Machine-learning estimates, not calculations

Q: What does surrogate HSE06 give for the Ag-on-C substitution directly beside one S atom in place of a host C atom in 4H-SiC?
A: The pair binding energy for a Fermi level at the conduction band's bottom is 1.44 eV.